monoclinic ScCuS₂ in P2₁/c was studied in ML-r²SCAN, where its mh* (DOS) equals 0.99 m0.
Within ML-r²SCAN, cubic La₄OBr₃ in Pm3̄m is found to have a mean interband ε″ (800–2500 nm) of 20.8.
Within ML-r²SCAN, tetragonal Ni₃Ru₃Cd in P4/nmm is found to have a DOS at the Fermi level of 0.85 per eV per atom.
monoclinic Rb₂NaKBr₄ in P2/m was studied in ML-r²SCAN+rVV10 shifted to the HSE06 gap, where its lowest photon energy with direct absorption coefficient α_dir ≥ 10 μm⁻¹ equals 6.27 eV.